These calculated values have been blurred a little, so none is exact

| formula | space group | system | method | result |
|---|---|---|---|---|
| 4H-SiC | - | substitutional O on the C site in the first coordination shell of Sc occupying one Si site | approximate HSE06 | binding energy associated with O_C(+1) + Sc_Si(-1) → O_C–Sc_Si(0) 2.51 eV |
| SnO2 | P42/mnm | F_i in charge state -1, rutile | approximate r2SCAN | energy barrier for diffusion (excluding formation) (along [0 0 1]) 0.11 eV |